formula  space group  system  theory  remark  result
amorphous W36B37Ta14Si13  -  -  ML-r²SCAN  a learned potential made the glass; the modulus is about 15% above a fully relaxed glass's  modulus of elasticity in tension 273 GPa
LaFeAlGe2  P3m1  -  ML-r²SCAN  -  G 43.4 GPa
Mn3(GaO4)(OH)4  Pnma  -  ML-r2SCAN+U  -  B_0 111 GPa
(101)-oriented monoclinic ZrO₃ surface  P2₁/m, monoclinic  from the bulk band edges  ML-r2SCAN+rVV10  -  ionization potential (IP) 7.10 eV
(131̄)-oriented monoclinic V₃Ge₅As surface  C2, monoclinic  -  ML-r²SCAN  -  surface energy 1.21 J/m²
glassy As₅Ge₁₂Se₆₁Te₂₂  -  -  ML-r2SCAN+rVV10  a learned potential made the glass  material density 4.61 g cm⁻³
glassy Ga₂₂Ge₁₀Sb₂₃Se₈Te₃₇  -  -  ML-HSE  a learned potential made the glass  estimated band gap (tail states excluded) 1.48 eV
amorphous SiO₂/HfO₂ interface modified by an oxide layer of 75 at.% Ge and 25 at.% Yb on a cation basis  -  -  ML-r²SCAN  a learned potential made the glass; this method failed a lab check; the HfO2 is largely crystalline  V_th shift -0.090 V